Surrogate-model predictions

[ML-HSE06] α-Al2O3, complex of calcium replacing an aluminum atom and a potassium interstitial: binding energy (positive if they attract) (between neutral defects) = 7.71 eV
[ML-predicted HSE06] bixbyite Sc2O3, Te_O-Na_i pair: binding energy (positive if they attract) (between neutral defects) = 0.48 eV
[ML-HSE06] β-Ga2O3, nearest-neighbor pair of a F interstitial and interstitial F: binding energy with pair and constituents neutral = 0.86 eV
[ML-predicted HSE06] α-quartz SiO2 [P3221], 1NN complex of a single Fe interstitial with a single Sc atom replacing Si: binding energy of the neutral pair = 4.51 eV
[estimated HSE06] bixbyite In2O3, nearest-neighbor pair of interstitial F and a S_O substitution: binding energy associated with S_O(0) + F_i(-1) → S_O–F_i(-1) = 0.26 eV
[ML-estimated HSE06] monoclinic HfO2, Sn_Hf substitutional defect paired with the Cd-on-Hf substitution at nearest-neighbour distance: neutral binding energy = 0.21 eV
[ML-estimated HSE06] zinc-blende BAs, 1NN complex of one Ti atom in place of a host B atom with Se on the As sublattice: association energy for Se_As(+1) + Ti_B(0) + e⁻ → Se_As–Ti_B(0) = 0.82 eV
[ML-predicted HSE06] 4H-SiC, nearest-neighbor pair of Mg at a Si site and substitutional B on the Si sublattice: complex binding energy for total charge -1 = 0.49 eV
[ML-predicted HSE06] wurtzite GaN, K on Ga's site next to interstitial N: binding energy of the complex formed via K_Ga(-2) + N_i(+1) → K_Ga–N_i(-1) = 1.72 eV
[estimated HSE06] zinc-blende GaAs, Ca_Ga-Ga_As complex: binding energy of the pair in charge state -2 = -0.28 eV
[surrogate HSE06] diamond cubic Si [No. 227], vanadium in an interstitial position adjacent to oxygen in an interstitial position: binding energy of the complex (positive if bound) for Fermi energy at mid-gap = 0.79 eV
[surrogate HSE06] Hf0.5Zr0.5O2 in hafnia's polar orthorhombic form, with Hf and Zr in alternate (001) planes, nearest-neighbor pair of a Si_Hf substitution and manganese substituting for zirconium: binding energy (positive if they attract) (Mn_Zr(+1) + Si_Hf(+1) → Mn_Zr–Si_Hf(+2)) = 0.4 eV